# Predictions of a model fitted to DFT for materials that may not exist

the amorphous SiO2/HfO2 interface with 3.6×10¹⁴ cations per cm² (50% Ge, 50% Rb) added as an oxide layer was studied in ML-DFT (r2SCAN) (remark: a learned potential made the glass; this method failed a lab check; the HfO2 is largely crystalline), where its threshold shift equals -1.088 V.
An O self-interstitial (O_i) in InW3AuO12 [No. 230] (growth conditions giving the lowest defect formation energy) was studied in ML-r2SCAN with HSE06 band edges (remark: further charges may be stable), where its formation energy with Fermi level in mid gap equals 2.15 eV.
amorphous Co64B14Hf16Cr6 was studied in ML-DFT (r2SCAN) (remark: a learned potential made the glass), where its density equals 10.03 g/cm³.
Within ML-DFT (r2SCAN), In solute in Ag at 800 K is found to have a free energy of segregation to grain boundaries of -0.11 eV.
Ti5AlSn3 [No. 62] was studied in ML-DFT (r2SCAN), where its energy of formation equals -0.40 eV/atom.
Within ML-r2SCAN+rVV10, melt-quenched amorphous SiO2-GeO2-B2O3-ZrO2 (22.2 mol% GeO2, 11.1 mol% B2O3 and 11.1 mol% ZrO2, balance SiO2) (remark: a learned potential made the glass) is found to have a density of 2.72 g/cm³.
Within ML-DFT (r2SCAN), KScHBP2O9(001) [No. 2] is found to have a surface energy of 0.44 J/m2.
Within ML-r2SCAN+rVV10, a dilute Fe solute in Bi [R-3m] is found to have a heat of solution from its element of 2.13 eV.